S4 Se2 Si3 in Ibam, #72
functional: ML-r2SCAN+rVV10
elastic constant (C12): 7 GPa

Au1 P1 Ti2 in P4/mmm, #123
functional: ML-r²SCAN
elastic constant (C12): 106 GPa

La2Pd3AlSi4 in P-4m2
functional: ML-r²SCAN
elastic constant (C12): 69 GPa

Ce1 K1 Se4 in P4/nbm, #125
functional: ML-r²SCAN
elastic constant (C12): 37 GPa

Ag1 In1 Se4 Sn1 in I-4, #82
functional: ML-r2SCAN+rVV10
elastic constant (C12): 23 GPa

In1 Pd3 Pt4 in C2/m, #12
functional: ML-r²SCAN
elastic constant (C12): 187 GPa

Al4 Cr1 Ni15 in P4/mmm, #123
functional: ML-r²SCAN
elastic constant (C12): 163 GPa

Ni4 Sn3 Sr2 in I-4m2, #119
functional: ML-r²SCAN
elastic constant (C12): 41 GPa

Co1 Ni1 Sc4 in P4/mmm, #123
functional: ML-r²SCAN
elastic constant (C12): 38 GPa

Ca3 F20 Fe1 Mn4 in P2/c, #13
functional: ML-r2SCAN+U
elastic constant (C12): 46 GPa

Ge3Bi4 in C2/m
functional: ML-r²SCAN
elastic constant (C12): 27 GPa

SrAg2SnTe4 in Ama2
functional: ML-r2SCAN+rVV10
elastic constant (C12): 22 GPa